Surrogate-model predictions

We ran surrogate r²SCAN+rVV10 on Fe(110) on CaF2(110) (fluorite structure) (remark: this method failed a lab check: a work of adhesion's change between two substrates) and found that its work of separation is 0.58 J/m².

When Imma Zn2SnO4(001) [spinel (100)] on F-43m LiAlGe(110) is calculated with surrogate r²SCAN+rVV10, the work of separation is 1.74 J/m².

We ran surrogate r²SCAN+rVV10 on tetragonal Ta5Ge3 (110)/CsCl-type HoHg (111) and found that its work of separation is 3.08 J/m².

We ran surrogate r²SCAN+rVV10 on tetragonal CuAu (110)/anti-ThCr2Si2-type Gd2BiO2 (101) and found that its work of separation is 1.35 J/m².

When C15 YRh2 (111)/tetragonal barium peroxide (001) is calculated with surrogate r²SCAN+rVV10 (remark: this method failed a lab check: work of separation), the work of separation is 3.62 J/m².

When Cmcm CaAg(111) on Fm-3m Ir2P(100) is calculated with surrogate r²SCAN+rVV10, the work of separation is 3.19 J/m².

When antifluorite diiridium phosphide (110)/cubic yttrium monoselenide (100) is calculated with surrogate r²SCAN+rVV10, the work of separation is 2.55 J/m².

We ran surrogate r²SCAN+rVV10 on fluorite-type PtIn2 (110)/hexagonal Ru2B3 (10-11) and found that its work of separation is 2.82 J/m².

We ran surrogate r²SCAN+rVV10 on Fm-3m Al(100) on Pmn21 Cu2HgSiS4(110) (remark: this method failed a lab check: work of separation) and found that its work of separation is 0.88 J/m².

When hexagonal ZrNi3 (10-10)/bcc sodium (100) is calculated with surrogate r²SCAN+rVV10, the work of separation is 1.42 J/m².

We ran surrogate r²SCAN+rVV10 on zinc-blende beryllium telluride (110)/cubic indium phosphide (100) and found that its work of separation is 1.03 J/m².

We ran surrogate r²SCAN+rVV10 on orthorhombic Pd3Te2 (021)/body-centered tetragonal indium (101) and found that its work of separation is 1.84 J/m².